The following values are all machine-learning estimates of the named functional's results, rather than calculations or measurements. Some random noise has been added.

The value we adopt for the ML-r2SCAN segregation energy (dopant energy at the best interface site minus that inside the semiconductor) of the Ta_i defect where TiZrO4 meets germanium(100) (remark: an idealized interface; a learned potential made the glass) is -6.3 eV.
The table lists the ML-r2SCAN segregation energy (final minus initial energy as the dopant leaves the semiconductor interior for the best interface site) for Sc at an interstitial site at the interface that germanium(111) forms with gadolinium disilicide (ThSi2 type) (remark: an idealized interface) as -2.10 eV.
The ML-r2SCAN data give the best-site segregation energy (interface minus semiconductor interior) for an interface between ScRh3 (relaxed from COD 2310176) and silicon(110) containing one Se atom in place of a host Si atom (remark: an idealized interface) as -2.5 eV.
Estimated dopant segregation energy (positive if the dopant prefers the semiconductor interior to every interface site) for Sb substituting for Si at the interface of silicon(100) with an overlayer of Al2Hf2O7 (remark: an idealized interface; a learned potential made the glass) (ML-r2SCAN): -0.3 eV.
What does ML-r2SCAN give for the best-site segregation energy of B at an interstitial site where titanium diboride meets silicon(111) (remark: an idealized interface)? -2.9 eV.
This section concerns an interface between ZrPt3 (relaxed from COD 1522858) and silicon(111) containing Ga on the Si sublattice (remark: an idealized interface), whose solute segregation energy (energy with the dopant at its preferred interface site less that with it in the semiconductor) in ML-r2SCAN is about -1.1 eV.
Evaluating the solute segregation energy (energy with the dopant at its preferred interface site less that with it in the semiconductor) for an interstitial C atom in the interfacial region of Yb3Si5/germanium(100) (remark: an idealized interface) with ML-r2SCAN gives -1.56 eV.
With exchange and correlation described by ML-r2SCAN, the segregation energy (minimum dopant energy over interface sites minus its energy within the semiconductor) for TaIr3 on silicon(100) with substitutional Bi on the Si site at the interface (remark: an idealized interface) is about -0.6 eV.
For a system consisting of ScAg on silicon(110) with Mg at a site normally held by Si at the interface (remark: an idealized interface), the ML-r2SCAN segregation energy (minimum dopant energy over interface sites minus its energy within the semiconductor) is -2.5 eV.
Result for the H_i defect at the boundary between silicon(111) and a film of Hf3Si2 (remark: an idealized interface), ML-r2SCAN level, segregation energy: -1.8 eV.
Note on one P atom in place of a host Si atom at the interface of silicon(100) with an overlayer of Ga0.9Al0.1O1.5 (remark: an idealized interface; a learned potential made the glass): bulk-to-interface transfer energy (dopant energy at the best interface site minus that in the semiconductor) with ML-r2SCAN is -0.98 eV.
Property: segregation energy (negative when the best interface site is more stable than a site inside the semiconductor); system: one W atom in an interstitial position sitting between the MoNi4 (relaxed from COD 1523776) film and the silicon(111) surface (remark: an idealized interface); ML-r2SCAN value: -3.3 eV.
